compound & space group & method & energy separation ΔE to the next valence band [eV] \\
\hline
TeO & I4/m & ML-r2SCAN+rVV10 & 0.57 \\
monoclinic Ca$_{3}$SrBa$_{2}$Te$_{6}$ & C2/m, #12 & ML-r2SCAN+rVV10 & 0.00 \\
orthorhombic PdK$_{2}$S$_{2}$ & Immm, #71 & ML-r²SCAN & 0.50 \\
tetragonal RePCl$_{4}$ & I4, #79 & ML-r2SCAN+rVV10 & 0.01 \\
monoclinic Pd$_{2}$Li$_{3}$NaBa$_{2}$O$_{8}$ & P2/m, #10 & ML-r²SCAN & 0.04 \\
orthorhombic ZnBa$_{2}$O$_{3}$ & Immm, #71 & ML-r²SCAN & 0.51 \\
Ru11ReO48 & P1 & ML-r2SCAN+rVV10 & 0.02 \\
monoclinic YSr$_{2}$AsO$_{6}$ & P2$_{1}$/c, #14 & ML-r²SCAN & 0.00 \\
ZrMo2O8 & P213 & ML-r²SCAN & 0.00 \\
triclinic Ba$_{2}$SiS$_{4}$ & P$\bar{1}$, #2 & ML-r²SCAN & 0.02 \\
triclinic C$_{9}$H$_{3}$FOS$_{2}$ & P$\bar{1}$, #2 & ML-r2SCAN+rVV10 & 0.29 \\
monoclinic LiK$_{2}$BS$_{3}$ & C2, #5 & ML-r²SCAN & 0.05 \\
orthorhombic YLi$_{2}$I$_{2}$BrO & Pmmn, #59 & ML-r2SCAN+rVV10 & 0.01 \\
triclinic C$_{12}$H$_{24}$N$_{10}$O$_{8}$Mg & P$\bar{1}$, #2 & ML-r2SCAN+rVV10 & 0.05 \\
tetragonal Gd$_{2}$O$_{2}$Te & I4/mmm, #139 & ML-r2SCAN+rVV10 & 0.86 \\
orthorhombic ThCdCsPSe$_{2}$ & Cmcm, #63 & ML-r2SCAN+rVV10 & 0.04 \\
rhombohedral Mg$_{3}$BiTe$_{3}$ & R$\bar{3}$, #148 & ML-r²SCAN & 0.29 \\
PbC12H12 & P31c & ML-r²SCAN & 0.04 \\
rhombohedral RbY$_{3}$S$_{2}$O$_{14}$H$_{6}$ & R$\bar{3}$m, #166 & ML-r²SCAN & 0.01 \\
Tl2HgSnTe4 & I-42m & ML-r2SCAN+rVV10 & 0.55 \\
monoclinic SnMgYLuO$_{6}$ & Pc, #7 & ML-r²SCAN & 0.00 \\
hexagonal Zr$_{2}$Cu$_{3}$LiO$_{6}$ & P6$_{3}$/mcm, #193 & ML-r²SCAN & 0.00 \\
trigonal RhLiK$_{2}$Br$_{6}$ & P$\bar{3}$m1, #164 & ML-r2SCAN+rVV10 & 0.00 \\